Properties predicted by machine learning for known or invented materials (not first-principles results).

Crystal; Space group; Case; Functional; Remark; Result
(210) tetragonal CaPbN surface; P4/nmm; -; ML-DFT-PBEsol; -; work function Φ 3.46 eV
amorphous Si73Ge13B9Co5 oxynitride with 46% N; -; -; ML-r2SCAN with HSE06's shift; "a learned potential made the glass; this method failed a lab check"; estimated Tauc gap 4.30 eV
orthorhombic bismuth(III) phosphate; Pbcn; P-on-Bi antisite; ML-DD-RSH-CAM; further charges may be stable; (1+/0) thermodynamic transition level above the valence band edge 2.31 eV
monoclinic SrLu3Mg2Cl3O6; C2/c; O vacancy; ML-DD-RSH-CAM; further charges may be stable; (1+/0) thermodynamic transition level above the valence band edge 5.12 eV
Ag(100) contact to ML GeS; -; -; ML-r2SCAN+rVV10; -; unrelaxed work of adhesion 0.82 J/m^2
VCoSi on 4H-SiC(0001); -; -; ML-r2SCAN with HSE06 band edges; this method failed a lab check; electron barrier height 1.17 eV
CaTi2Ga5W2; C2/m; Ga migration by the interstitial mechanism, path: the easiest; ML-r2SCAN on a learned potential's paths; -; activation barrier for hopping 0.40 eV
tetragonal Hf10Ta4V24In3Fe5; P4/mmm; -; ML-DFT-PBEsol; -; electrical resistivity at 300 K 123 micro-ohm cm
monoclinic BaYF5; C2/c; vanadium on the Ba site, Δμ at the growth limit of lowest defect ΔH_f; ML-r2SCAN with HSE06 band edges; further charges may be stable; defect formation energy at mid-gap 0.80 eV
Nb5B6(010) (Cmmm)/OsAs2(010) (Pnnm); -; -; ML-r2SCAN+rVV10 with HSE06 band edges; this method failed a lab check; electron barrier height 0.20 eV
CdMn2Br6; P-31m; -; ML-hybrid DFT (HSE06); -; estimated E_g 3.92 eV
triclinic Rb(H2S)(SH); P-1; S-on-Rb antisite; ML-r2SCAN+rVV10 with HSE06 band edges; further charges may be stable; (0/1-) thermodynamic transition level above the valence band edge 1.93 eV